1. 1L Bi2Se3/NbC (100) interface: ML-r2SCAN+rVV10 with HSE06 band edges (remark: this method failed a lab check) electron barrier -0.9 eV
2. 1L ZrNCl/NiSi2 (111) interface: ML-r2SCAN+rVV10 with HSE06 band edges (remark: this method failed a lab check) electron barrier 0.2 eV
3. 1L PtSe2/NiSi2 (110) interface: ML-r2SCAN+rVV10 with HSE06 band edges (remark: this method failed a lab check) electron barrier 0.8 eV
4. 1L h-BN/Nb2CS2 interface: ML-r2SCAN+rVV10 with HSE06 band edges (remark: this method failed a lab check) electron barrier 4.0 eV
5. 1L GaS/HfTe2 interface: ML-r2SCAN+rVV10 with HSE06 band edges (remark: this method failed a lab check) electron barrier 1.3 eV
6. 1L MoTe2/Tl (0001) interface: ML-r2SCAN+rVV10 with HSE06 band edges (remark: this method failed a lab check) electron barrier 0.4 eV
7. 1L TiS3/Al (100) interface: ML-r2SCAN+rVV10 with HSE06 band edges (remark: this method failed a lab check) electron barrier 0.1 eV
8. 1L GeS/Cr (110) interface: ML-r2SCAN+rVV10 with HSE06 band edges (remark: this method failed a lab check) electron barrier 1.2 eV
9. 1L PtSe2/Cd (0001) interface: ML-r2SCAN+rVV10 with HSE06 band edges (remark: this method failed a lab check) electron barrier 0.6 eV
10. 1L PdSe2/Ag (100) interface: ML-r2SCAN+rVV10 with HSE06 band edges (remark: this method failed a lab check) electron barrier 0.7 eV
11. monolayer SnSe2 on Mg(0001): ML-r2SCAN+rVV10 with HSE06 band edges (remark: this method failed a lab check) electron barrier 0.1 eV
12. 1L GaTe/Cd (10-10) interface: ML-r2SCAN+rVV10 with HSE06 band edges (remark: this method failed a lab check) electron barrier 0.5 eV